{"compound": "rhombohedral Sr3Y3AlH12", "space_group": "#166", "method": "ML-DFT-r2SCAN", "crystal binding energy relative to isolated atoms [eV/atom]": 3.14}
{"compound": "Cs3Rb2Sb10S20", "space_group": "P-1", "method": "ML-r²SCAN + SOC", "conduction-band spin-splitting constant α [eV Å]": 0.0000}
{"compound": "tetragonal ZrPd7Sb2", "space_group": "#139", "method": "ML-DFT-r2SCAN", "imaginary part of the dielectric function at 633 nm": 33.1}
{"compound": "orthorhombic HfAl2Sn3", "space_group": "#22", "method": "ML-DFT-r2SCAN", "DOS(EF) [per eV per atom]": 0.344}
{"compound": "rhombohedral Ba3Tl4In8", "space_group": "#166", "method": "ML-DFT-r2SCAN", "vibrational contribution to the free energy at 600 K [meV atom⁻¹]": -290}
{"compound": "trigonal CdCrSeO6", "space_group": "#163", "method": "ML-DFT-r2SCAN", "vibrational contribution to the free energy at 50 K [meV atom⁻¹]": 75.3}
{"compound": "orthorhombic Zn5Al6", "space_group": "#71", "method": "ML-DFT-r2SCAN", "net spin moment [μ_B/atom]": 0.000}
{"compound": "tetragonal Mg14InGe", "space_group": "#123", "method": "ML-DFT-r2SCAN", "crystal binding energy relative to isolated atoms [eV/atom]": 1.89}
{"compound": "AlSb", "space_group": "P63mc", "method": "ML-r²SCAN+rVV10 and r²SCAN", "maximum squared thickness-shear coupling factor [%]": 0.1}
{"compound": "MgNb2O4", "space_group": "Pbcm", "system": "at 300 K", "method": "ML-DFT-r2SCAN", "frequency ω at which the normalized cumulative κL reaches 50% [cm^-1]": 123}
{"compound": "MoSc5", "space_group": "P6322", "method": "ML-DFT-r2SCAN", "vibrational contribution to the free energy at 100 K [meV atom⁻¹]": 27.9}
{"compound": "monoclinic CsKSiSeS2", "space_group": "#12", "method": "ML-r²SCAN+rVV10", "valence-band separation Ev1 − Ev2 [eV]": 0.037}
{"compound": "P63/mcm Mn5Ge3 (10-10) grown on P21/m NbSe3 (10-1)", "method": "ML-r²SCAN+rVV10", "Φ(Mn5Ge3) − Φ(NbSe3) [eV]": -0.24}
{"compound": "monoclinic Ge13H14Br2Ti", "space_group": "#15", "method": "ML-r²SCAN+rVV10 shifted to the HSE06 gap", "Abbe number": 6.3}
{"compound": "orthorhombic MgCl2", "space_group": "#62", "method": "ML-r²SCAN and HSE06", "sum of infrared (IR) band intensities [km/mol]": 658}
{"compound": "orthorhombic Ag2MnPbS4", "space_group": "#33", "method": "ML-DFT-r2SCAN", "min(E_non-FM) − EFM [meV per magnetic atom]": -4}
{"compound": "hexagonal Ca2CuAl3", "space_group": "#194", "method": "ML-DFT-r2SCAN", "interband ε2 at 1 eV": 41.0}
{"compound": "triclinic BaNiZn2F8", "space_group": "#2", "method": "ML-DFT-r2SCAN", "elastic tensor component C44 [GPa]": 27.3}
{"compound": "Ba2Sr4Mn3Zn3Ga6", "space_group": "I-4m2", "method": "ML-DFT-r2SCAN", "ρλ product along the least favorable axis [×10⁻¹⁶ Ω m²]": 109}
{"compound": "monoclinic BaIrPdBi2", "space_group": "#11", "method": "ML-r²SCAN+rVV10", "plasma frequency along the direction where it is highest [eV]": 4.34}
{"compound": "hexagonal Nb4GeC3", "space_group": "#194", "method": "ML-DFT-r2SCAN", "mass density [g/cm3]": 7.80}
{"compound": "monoclinic Sr2LaSbO6", "space_group": "#14", "method": "ML-DFT-r2SCAN", "dimensionless Fröhlich coupling strength for electrons": 2.68}
{"compound": "tetragonal Ca2Ni4As3P", "space_group": "#115", "method": "ML-DFT-r2SCAN", "reflectivity at the bottom of the spectral dip [%]": 27.0}
{"compound": "monoclinic LiTa4Os5", "space_group": "#12", "method": "ML-DFT-r2SCAN", "lowest plasmon energy [eV]": 18.4}